# Estimates from a network trained on simulations for materials that may not exist (not first-principles results)

* Si2AsPS9 in Cc: ML-r2SCAN and r2SCAN+rVV10 high-frequency dielectric constant 4.6
* rhombohedral MgK3Rb3F8 in R3m: ML-r2SCAN+rVV10 hole effective mass 14 mₑ
* Ti3Ni/ZrO2 gate stack: ML-r2SCAN (remark: a learned potential made the glass; this method failed a lab check) effective workfunction Φ_eff 3.8 eV
* ScAlN2 in Pmc21, B on Al's site, in the growth that favours it most: ML-r2SCAN with HSE06 band edges (remark: further charges may be stable) midgap formation energy 1.5 eV